Surrogate-model predictions

compound  symmetry  system  theory  result
wurtzite GaN  -  Hf substituting for Ga next to Y replacing a Ga atom  ML-predicted HSE06  stabilization energy of the pair in Hf_Ga(+1) + Y_Ga(0) → Hf_Ga–Y_Ga(+1) 0.07 eV
BN  F-43m  O on N's site next to Ti on B's site  surrogate HSE06  complex binding energy for total charge -2 2.56 eV
ZB InP  -  extra Na atom between lattice sites directly beside interstitial Cr  estimated HSE06  pair binding energy (Cr_i(+1) + Na_i(+1) → Cr_i–Na_i(+2)) -0.14 eV
diamond-cubic Ge  Fd-3m  interstitial Mn beside substitutional As on the Ge sublattice  surrogate HSE06  binding energy (positive if they attract) (Fermi level at the valence band's top) -0.41 eV
corundum (Al2O3)  -  Be on Al's site next to interstitial Be  ML-estimated HSE06  neutral complex dissociation energy 5.19 eV
C  Fd-3m  substitutional Mg on the C sublattice paired with substitutional Pt on the C sublattice  ML-estimated HSE06  pair binding energy (Mg_C(+1) + Pt_C(0) → Mg_C–Pt_C(+1)) 6.11 eV
wurtzite AlN  -  gallium on the aluminum site next to substitutional manganese on the aluminum sublattice  ML-predicted HSE06  binding energy in the neutral charge state 0.01 eV
monoclinic HfO2  -  interstitial Ni next to interstitial O  ML-estimated HSE06  neutral complex dissociation energy 2.23 eV
3C-SiC  -  single Li interstitial next to substitutional Ga on the Si site  surrogate HSE06  Fermi-level-dependent binding energy at the conduction band's bottom 0.69 eV
bixbyite In2O3  -  Mn at an interstitial site and one Lu atom in place of a host In atom side by side  ML-HSE06  binding energy (positive if they attract) (Lu_In(0) + Mn_i(0) → Lu_In–Mn_i(0)) 0.06 eV
monoclinic ZrO2  P21/c  Ti on Zr's site next to interstitial C  ML-HSE06  binding energy (positive if they attract) (Ti_Zr(-1) + C_i(-2) → Ti_Zr–C_i(-3)) 0.08 eV
HfZrO4  Pc  K_Hf-Y_Hf complex, an ordered alloy  ML-predicted HSE06  neutral complex dissociation energy 0.63 eV